A fitted model's guesses (not calculations):

[ML-r2SCAN] monoclinic ordered AgBSe1.5Te0.5 in C2, temperature: 300 K: thermal-conductivity-weighted median phonon lifetime = 2.67 ps
[ML-r2SCAN] orthorhombic PdCaF4 in Pbam, temperature: 300 K: thermal-conductivity-weighted median phonon lifetime = 4.4 ps
[ML-r2SCAN] tetragonal Ra3SiO5 in I4/mcm, temperature: 300 K: thermal-conductivity-weighted median phonon lifetime = 2.29 ps
[ML-r2SCAN] monoclinic InAg47S24 in P2/m, temperature: 300 K: thermal-conductivity-weighted median phonon lifetime = 2.62 ps
[ML-r2SCAN+rVV10] trigonal Bi2SrCa2 in P-3m1, temperature: 300 K: thermal-conductivity-weighted median phonon lifetime = 18.8 ps
[ML-r2SCAN+U] triclinic Pt2NiCaO6 in P-1, temperature: 300 K: thermal-conductivity-weighted median phonon lifetime = 23.5 ps
[ML-r2SCAN] orthorhombic ThCa2H8 in Immm, temperature: 300 K: thermal-conductivity-weighted median phonon lifetime = 14.5 ps
[ML-r2SCAN] monoclinic ScCaLiN2 in P21/c, temperature: 300 K: thermal-conductivity-weighted median phonon lifetime = 8.4 ps